{"compound": "FO₁₇Pr₅Se₃Si₂", "space_group": "P-1, #2", "system": "magnesium substitutional on praseodymium", "method": "ML-r2SCAN with HSE06 band edges", "remark": "further charges may be stable; 4f levels left out", "transition level ε(0/−1) measured from the VBM [eV]": 1.5}
{"compound": "Li2PdO2", "space_group": "Immm", "system": "interstitial H", "method": "ML-HSE", "remark": "further charges may be stable", "transition level ε(0/−1) measured from the VBM [eV]": 2.5}
{"compound": "CdMn₃Te₄", "space_group": "P-43m, #215", "system": "tellurium antisite on the cadmium site", "method": "ML-r2SCAN+rVV10 with HSE06 band edges", "remark": "further charges may be stable", "transition level ε(0/−1) measured from the VBM [eV]": 1.5}
{"compound": "CGe₇O₄₀Sr₂₄", "space_group": "I-4m2, #119", "system": "oxygen vacancy defect", "method": "ML-DD-RSH-CAM", "remark": "further charges may be stable", "transition level ε(0/−1) measured from the VBM [eV]": 5.9}
{"compound": "Zn2MoSe4", "space_group": "Fddd", "system": "Cu on Mo's site", "method": "ML-DD-RSH-CAM", "remark": "further charges may be stable", "transition level ε(0/−1) measured from the VBM [eV]": 0.7}
{"compound": "HgF2", "space_group": "Fm-3m", "system": "O on F's site", "method": "ML-r2SCAN with HSE06 band edges", "remark": "further charges may be stable", "transition level ε(0/−1) measured from the VBM [eV]": 2.3}
{"compound": "C₈H₁₆Ag₂N₈Pt", "space_group": "P-1, #2", "system": "vanadium substitutional on carbon", "method": "ML-DD-RSH-CAM", "remark": "further charges may be stable", "transition level ε(0/−1) measured from the VBM [eV]": 3.2}
{"compound": "F₇SrTa", "space_group": "P2₁/m, #11", "system": "molybdenum substitutional on tantalum", "method": "ML-DD-RSH-CAM", "remark": "further charges may be stable", "transition level ε(0/−1) measured from the VBM [eV]": 7.1}
{"compound": "CaSiO3", "space_group": "P-1", "system": "N on O's site", "method": "ML-HSE", "remark": "further charges may be stable", "transition level ε(0/−1) measured from the VBM [eV]": 2.6}
{"compound": "C6H5BF2O2", "space_group": "Ama2", "system": "interstitial F", "method": "ML-r2SCAN with HSE06 band edges", "remark": "further charges may be stable", "transition level ε(0/−1) measured from the VBM [eV]": 1.9}
{"compound": "F₈HfSn", "space_group": "Cmmm, #65", "system": "tin vacancy defect", "method": "ML-DD-RSH-CAM", "remark": "further charges may be stable", "transition level ε(0/−1) measured from the VBM [eV]": 4.8}
{"compound": "AsGaO₄", "space_group": "P3₁21, #152", "system": "silicon substitutional on arsenic", "method": "ML-r2SCAN with HSE06 band edges", "remark": "further charges may be stable", "transition level ε(0/−1) measured from the VBM [eV]": 2.5}
{"compound": "As₂Cd₃O₈", "space_group": "P2₁/c, #14", "system": "lithium substitutional on cadmium", "method": "ML-HSE", "remark": "further charges may be stable", "transition level ε(0/−1) measured from the VBM [eV]": 0.7}
{"compound": "melilite-type Ba₂Ge₂MgO₇", "system": "antimony substitutional on germanium", "method": "ML-r2SCAN with HSE06 band edges", "remark": "further charges may be stable", "transition level ε(0/−1) measured from the VBM [eV]": 3.9}
{"compound": "Al₃As₃Li₃Sb", "space_group": "P3, #143", "system": "zinc substitutional on aluminum", "method": "ML-r2SCAN+rVV10 with HSE06 band edges", "remark": "further charges may be stable", "transition level ε(0/−1) measured from the VBM [eV]": 0.0}
{"compound": "SrBi2Ta2O9", "space_group": "Cmc21", "system": "Li on Sr's site", "method": "ML-r2SCAN with HSE06 band edges", "remark": "further charges may be stable", "transition level ε(0/−1) measured from the VBM [eV]": 0.8}
{"compound": "CdGa₄Sb₄Se", "space_group": "R3m, #160", "system": "oxygen substitutional on antimony", "method": "ML-r2SCAN+rVV10 with HSE06 band edges", "remark": "further charges may be stable", "transition level ε(0/−1) measured from the VBM [eV]": 0.4}
{"compound": "In₂O₉Sc₄", "space_group": "P-3c1, #165", "system": "vanadium substitutional on scandium", "method": "ML-r2SCAN with HSE06 band edges", "remark": "further charges may be stable", "transition level ε(0/−1) measured from the VBM [eV]": 4.4}
{"compound": "Hf3Zr3Ti2O16", "space_group": "P1", "system": "Hf vacancy", "method": "ML-HSE", "remark": "further charges may be stable", "transition level ε(0/−1) measured from the VBM [eV]": 1.7}
{"compound": "CrVO4-type InO₄V", "system": "magnesium substitutional on indium", "method": "ML-DD-RSH-CAM", "remark": "further charges may be stable", "transition level ε(0/−1) measured from the VBM [eV]": 1.7}
{"compound": "SrTi4O9", "space_group": "Pmmn", "system": "Ti vacancy", "method": "ML-r2SCAN with HSE06 band edges", "remark": "further charges may be stable", "transition level ε(0/−1) measured from the VBM [eV]": 1.8}
{"compound": "Ag₂In₂SSe₃", "space_group": "C2, #5", "system": "silver vacancy defect", "method": "ML-HSE", "remark": "further charges may be stable", "transition level ε(0/−1) measured from the VBM [eV]": 0.0}
{"compound": "O₆Sc₃Y", "space_group": "Ia-3, #206", "system": "zinc substitutional on yttrium", "method": "ML-HSE", "remark": "further charges may be stable", "transition level ε(0/−1) measured from the VBM [eV]": 0.7}
{"compound": "BaCuSe₃Y", "space_group": "Cmcm, #63", "system": "chromium substitutional on yttrium", "method": "ML-r2SCAN+rVV10 with HSE06 band edges", "remark": "further charges may be stable", "transition level ε(0/−1) measured from the VBM [eV]": 1.0}